Estimated by a model fitted to DFT

| Compound | Method | Remark | Ideal work of separation (W_sep) [J/m²] |
|---|---|---|---|
| AuZn(111)/hexagonal cadmium selenide (0001)A | estimated r²SCAN+rVV10 | this method failed a lab check: work of separation | 1.09 |
| palladium diantimonide (111)/RbLaSe2(0001) | estimated r²SCAN+rVV10 | this method failed a lab check: work of separation | 0.33 |
| LaPb3(100)/ditantalum silicide (101) | estimated r²SCAN+rVV10 | - | 2.19 |
| nickel arsenide (10-11)/barium germanate (001) | estimated r²SCAN+rVV10 | this method failed a lab check: work of separation | 1.03 |